Please note that all values here are machine-learned estimates of the indicated method's results, not actual calculations or measurements. Some random noise has been added.

For the pair binding energy of hafnon, HfSiO4 with the Zr_i defect sitting right next to Sb at a site normally held by Si (remark: all defects neutral), estimated HSE06 yields 2.61 eV.
Evaluating the neutral-pair binding energy (positive when the pair is more stable than its separate neutral parts) for wurtzite AlN containing substitutional Mo on the Al site and Sn substituting for Al as nearest neighbours with estimated HSE06 gives 0.3 eV.
Evaluating the binding energy (separated minus paired, all defects neutral) for Se substituting for As with Si on the As sublattice as its nearest neighbour in zinc-blende GaAs with estimated HSE06 gives 1.4 eV.
In this work, the binding energy for the C_S substitutional defect and the Zr_i defect side by side in zinc-blende ZnS (remark: all defects neutral) at the estimated HSE06 level is 5.57 eV.
At the estimated HSE06 level, the defect-pair binding energy (all species neutral, positive for attraction) for one Cd atom in place of a host Y atom paired with the Mn-on-Y substitution at nearest-neighbour distance in bixbyite Y2O3 is 1.0 eV.
Applied to the nearest-neighbour pair of the Ni interstitial and one P atom in place of a host C atom in 4H-SiC, estimated HSE06 gives the pair binding energy (neutral charge states, negative if unbound) as 0.55 eV.
Based on estimated HSE06, the binding energy (drop in energy from two distant neutral defects to one neutral pair) for P substituting for O adjacent to one Ni atom in an interstitial position in Sc2O3 is estimated at 3.9 eV.
